Formula; Method; Unrelaxed work of adhesion [J m-2]
monolayer α-In2Se3 (octahedral In down) on TiN(100); ML-r2SCAN+rVV10; 1.04
HfN(100)/antimonene monolayer; ML-r2SCAN+rVV10; 1.75